Predictions of a model fitted to DFT for materials that may not exist (not simulated directly)

| crystal | theory | remark | work of interfacial separation [J/m^2] |
|---|---|---|---|
| niobium monoboride (010) [Cmcm] on top of lithium zinc nitride (110) [F-43m], lattice match 2 | ML-r²SCAN+rVV10 | this method failed a lab check | 3.2 |
| YCu5(10-10) [P6/mmm] on top of LaRu2(111) [Fd-3m], lattice match 2 | ML-r²SCAN+rVV10 | this method failed a lab check | 2.9 |
| nickel monoaluminide (110) [Pm-3m] on top of RbHoS2(11-20) [R-3m] | ML-r²SCAN+rVV10 | this method failed a lab check | 0.8 |
| Ho2O2Se(0001) [P-3m1] on top of boron(01-12) [R-3m] | ML-r²SCAN+rVV10 | this method failed a lab check | 2.1 |
| Ag3PSe4(010) [Pmn21] on top of lutetium tantalate (010) [P2/c] | ML-r²SCAN+rVV10 | this method failed a lab check | 0.4 |
| Fm-3m Pt(111) on C2/c ZrMo2O8(001), fit 2 | ML-r²SCAN+rVV10 | this method failed a lab check | 0.9 |
| hafnium nitride (100) [Fm-3m] on top of sodium bromide (100) [Fm-3m] | ML-r²SCAN+rVV10 | this method failed a lab check | 0.5 |
| titanium monosilicide (110) [Pnma] on top of VFeSb(110) [F-43m] | ML-r²SCAN+rVV10 | this method failed a lab check | 2.9 |
| molybdenum disulfide (0001) [P63/mmc] on top of titanium(0001) [P63/mmc] | ML-r²SCAN+rVV10 | this method failed a lab check | 2.3 |
| Pd3Te2(010) [Cmcm] on top of barium metaniobate (001) [C2221], lattice match 2 | ML-r²SCAN+rVV10 | this method failed a lab check | 0.7 |
| vanadium aluminum carbide (10-10) [P63/mmc] on top of molybdenum trioxide (100) [Pnma] | ML-r²SCAN+rVV10 | this method failed a lab check | 1.5 |
| Pbcn W2C(101) on Pnma SrCaGe(100) | ML-r²SCAN+rVV10 | this method failed a lab check | 2.3 |